Within ML-r²SCAN+U, Zn6ScCr(BO3)6 (space group No. 148) is found to have a frequency of the highest longitudinal optical (LO) mode at the Γ point of 1386 1/cm.
Rb6ZnTe4 (space group P63mc) was studied in ML-r²SCAN+rVV10, where its frequency of the highest longitudinal optical (LO) mode at the Γ point equals 152 1/cm.
Within ML-r2SCAN, CuZn2GaS4 (space group No. 121) is found to have a frequency of the highest longitudinal optical (LO) mode at the Γ point of 374 1/cm.
Ba2SrSc3Fe3F24 (space group No. 146) was studied in ML-r2SCAN, where its frequency of the highest longitudinal optical (LO) mode at the Γ point equals 622 1/cm.